Within ML-r2SCAN+rVV10, B<sub>46</sub>C<sub>39</sub>N<sub>9</sub>Si<sub>6</sub> glass (2.797 g/cm3) (remark: a learned potential made the glass) is found to have a modulus of elasticity in tension of 390 GPa.
Hf<sub>0.56</sub>Al<sub>0.44</sub>O<sub>1.02</sub>N<sub>0.5</sub> glass was studied in ML-r2SCAN+rVV10 (remark: a learned potential made the glass), where its modulus of elasticity in tension equals 166 GPa.
SiO<sub>2</sub>–Nb<sub>2</sub>O<sub>5</sub> glass (90.1 mol% SiO<sub>2</sub>, 9.9 mol% Nb<sub>2</sub>O<sub>5</sub>) was studied in ML-r2SCAN+rVV10 (remark: a learned potential made the glass), where its modulus of elasticity in tension equals 61 GPa.
amorphous Ba oxide was studied in ML-r2SCAN+rVV10 (remark: a learned potential made the glass), where its modulus of elasticity in tension equals 37.2 GPa.
Within ML-r2SCAN+rVV10, Al<sub>2</sub>O<sub>3</sub>–Y<sub>2</sub>O<sub>3</sub>–ZrO<sub>2</sub>–BaO glass (31 mol% Al<sub>2</sub>O<sub>3</sub>, 27.8 mol% Y<sub>2</sub>O<sub>3</sub>, 30.2 mol% ZrO<sub>2</sub>, 11.1 mol% BaO) (remark: a learned potential made the glass) is found to have a modulus of elasticity in tension of 114 GPa.
Within ML-r²SCAN, Ca<sub>72</sub>Ti<sub>18</sub>Ta<sub>7</sub>W<sub>3</sub> glass (at.%) (remark: a learned potential made the glass; the modulus is about 15% above a fully relaxed glass's) is found to have a modulus of elasticity in tension of 21.2 GPa.
amorphous Ta8S7Te85 was studied in ML-r2SCAN+rVV10 (remark: a learned potential made the glass), where its modulus of elasticity in tension equals 20.2 GPa.
amorphous Al45Ge33La13Si9 oxide was studied in ML-r2SCAN+rVV10 (remark: a learned potential made the glass), where its modulus of elasticity in tension equals 95 GPa.